Q: What does ML-r2SCAN meta-GGA give for a NiN/ZrO2 stack, with 7 interfacial O atoms per nm² (remark: a learned potential made the glass)?
A: The work of separation W_sep without relaxation is 3.11 J/m2.